Neural-network predictions (not calculations):

Q: What does ML-r²SCAN give for AlGa7N8 (Cm)?
A: The vibrational free energy (600 K) is -10 meV/atom.

Q: What does ML-r²SCAN give for Pd5Cu5Si2 (F-43m, #216)?
A: The vibrational free energy (600 K) is -157 meV/atom.

Task: estimate the ML-r²SCAN result for Sr3Se4O11 (P4mm, #99).
Answer: vibrational free energy (600 K) -82 meV/atom

Q: What does ML-r²SCAN give for MnZn12Fe3S16 (P-1)?
A: The vibrational free energy (600 K) is -130 meV/atom.

Task: estimate the ML-r²SCAN result for KBa8Na7Y8O24 (C2/c).
Answer: vibrational free energy (600 K) -106 meV/atom

Q: What does ML-r²SCAN give for MgZnScAlS5 (Pm, #6)?
A: The vibrational free energy (600 K) is -103 meV/atom.

Task: estimate the ML-r²SCAN+rVV10 result for TaNb2S2Cl5 (R3m, #160).
Answer: vibrational free energy (600 K) -111 meV/atom

Q: What does ML-r²SCAN+rVV10 give for Na5As4 (Cmce, #64)?
A: The vibrational free energy (600 K) is -189 meV/atom.

Q: What does ML-r²SCAN give for Y5Hf3N8 (R-3m, #166)?
A: The vibrational free energy (600 K) is -62 meV/atom.

Q: What does ML-r²SCAN give for Ta2N3 (P-3m1, #164)?
A: The vibrational free energy (600 K) is -40 meV/atom.

Task: estimate the ML-r²SCAN result for KNa2LiTa4O12 (P-6, #174).
Answer: vibrational free energy (600 K) -61 meV/atom

Task: estimate the ML-r²SCAN+U result for Ba3CrMn2O9 (C2, #5).
Answer: vibrational free energy (600 K) -66 meV/atom

Task: estimate the ML-r²SCAN+rVV10 result for CrNiS5 (P2_1/m, #11).
Answer: vibrational free energy (600 K) -93 meV/atom

Q: What does ML-r²SCAN give for GaRhF6 (R-3, #148)?
A: The vibrational free energy (600 K) is -57 meV/atom.

Q: What does ML-r²SCAN give for Ca10Ga12As6S2O41 (P2/m, #10)?
A: The vibrational free energy (600 K) is -35 meV/atom.

Q: What does ML-r²SCAN give for AgAlTeS (Cc, #9)?
A: The vibrational free energy (600 K) is -172 meV/atom.

Task: estimate the ML-r²SCAN+U result for Y16TaMo15O48 (P-1, #2).
Answer: vibrational free energy (600 K) -53 meV/atom

Task: estimate the ML-r²SCAN+U result for Zn2GaMoO5 (P6_3/mmc, #194).
Answer: vibrational free energy (600 K) -47 meV/atom

Task: estimate the ML-r²SCAN+rVV10 result for AuSbS3 (P-1).
Answer: vibrational free energy (600 K) -166 meV/atom

Task: estimate the ML-r²SCAN+U result for LaFe3O6 (C2/m).
Answer: vibrational free energy (600 K) -51 meV/atom

Task: estimate the ML-r²SCAN+U result for Sr2FeCrO5 (P63/mmc).
Answer: vibrational free energy (600 K) -65 meV/atom

Q: What does ML-r²SCAN give for Ag2MgAl2S5 (Cm)?
A: The vibrational free energy (600 K) is -128 meV/atom.

Q: What does ML-r²SCAN+rVV10 give for LuOCl (R-3m, #166)?
A: The vibrational free energy (600 K) is -100 meV/atom.

Q: What does ML-r²SCAN give for HfZrPtCu (Amm2)?
A: The vibrational free energy (600 K) is -192 meV/atom.